Properties predicted by machine learning (not calculations)

Compound & Theory & Remark & Formation energy E_f [eV per atom] \\
\hline
amorphous Si93Mg7 oxide & ML-r2SCAN & a learned potential made the glass & -2.9 \\
a-Ge11Sb9Se10Te70 & ML-r²SCAN+D3 & a learned potential made the glass & 0.0 \\
a-Si0.53La0.29Sr0.18OxNy (N/(N+O) = 0.27) & ML-r2SCAN & a learned potential made the glass & -2.7 \\
a-Mg0.31Al0.29Ta0.27Si0.13O1.68 & ML-r2SCAN & a learned potential made the glass & -3.0 \\
a-Al10Ge32S30Sb9Se19 & ML-r²SCAN+D3 & a learned potential made the glass & -0.3 \\
a-Ge7Sb11Te82 & ML-r²SCAN+D3 & a learned potential made the glass & 0.1 \\
a-Si0.52Y0.26La0.22OxNy (N/(N+O) = 0.28) & ML-r2SCAN & a learned potential made the glass & -2.8 \\
amorphous Si14Ge10Se76 & ML-r²SCAN+D3 & a learned potential made the glass & -0.2 \\
amorphous Mg51As49 oxynitride with 37% N & ML-r2SCAN & a learned potential made the glass & -1.8 \\
a-Ge5S5Se39Te51 & ML-r²SCAN+D3 & a learned potential made the glass & 0.1 \\
amorphous As14Ge7Te46Se33 & ML-r²SCAN+D3 & a learned potential made the glass & 0.0 \\
amorphous Si54Al31Y15 oxynitride with 29% N & ML-r2SCAN & a learned potential made the glass & -2.5 \\
a-Mg0.46Si0.33Al0.21O1.435 & ML-r2SCAN & a learned potential made the glass & -3.0 \\
a-Al0.48Si0.37Ti0.15O1.76 & ML-r2SCAN & a learned potential made the glass & -3.0 \\
amorphous As84Al16 oxynitride with 35% N & ML-r2SCAN & a learned potential made the glass & -1.4 \\
a-As21Ga4Ge16Se59 & ML-r²SCAN+D3 & a learned potential made the glass & -0.1 \\
a-Ge0.97La0.03OxNy (N/(N+O) = 0.2) & ML-r2SCAN & a learned potential made the glass & -1.8 \\
a-Al0.52Si0.3Ta0.18O1.83 & ML-r2SCAN & a learned potential made the glass & -3.0 \\
a-Ge18S11Se64Si7 & ML-r²SCAN+D3 & a learned potential made the glass & -0.2 \\
amorphous Al77Ta23 oxide & ML-r2SCAN & a learned potential made the glass & -3.1 \\
a-As17Ga12S17Si37Te17 & ML-r²SCAN+D3 & a learned potential made the glass & -0.2 \\
a-Ga7Se88Si5 & ML-r²SCAN+D3 & a learned potential made the glass & -0.1 \\
a-Si0.59Sc0.21Sr0.2O1.695 & ML-r2SCAN & a learned potential made the glass & -3.2 \\
a-Al0.59Si0.41OxNy (N/(N+O) = 0.28) & ML-r2SCAN & a learned potential made the glass & -2.4 \\
a-Ga46Se3Te51 & ML-r²SCAN+D3 & a learned potential made the glass & -0.3 \\
amorphous Al45Sc45Si10 oxide & ML-r2SCAN & a learned potential made the glass & -3.3 \\
a-Sb16Se55Te29 & ML-r²SCAN+D3 & a learned potential made the glass & 0.0 \\
amorphous Al70Si25Sr5 oxide & ML-r2SCAN & a learned potential made the glass & -3.1 \\
a-Si0.64Mg0.36OxNy (N/(N+O) = 0.18) & ML-r2SCAN & a learned potential made the glass & -2.5 \\
a-Ta0.48Y0.41Si0.11O2.035 & ML-r2SCAN & a learned potential made the glass & -3.3 \\
a-Si0.61Sr0.39O1.61 & ML-r2SCAN & a learned potential made the glass & -3.1 \\
a-Si0.55Sr0.4Ti0.05O1.6 & ML-r2SCAN & a learned potential made the glass & -3.1 \\